| compound | symmetry | case | theory | remark | result |
|---|---|---|---|---|---|
| cubic Cr | I-43m, cubic | Cu at infinite dilution | ML-DFT (r2SCAN) | - | ΔH_sol (elemental solute reference) 0.69 eV |
| 2L-HfSiTe | - | - | ML-r2SCAN+rVV10 | this method failed a lab check | separation work 0.442 J/m² |